CaHfBr6 (space group P-31c) by ML-r2SCAN with spin–orbit coupling => α (VB spin splitting) 0.0000 eV Å
tetragonal SrCo₄Si₃ (space group P4/mmm) by ML-r2SCAN => hyperbolic window width 0.000 eV